{"compound": "Ir1 Ni2(110) surface", "space_group": "#12", "method": "ML-RPBE", "adsorption energy of OH by RPBE [eV]": 0.0}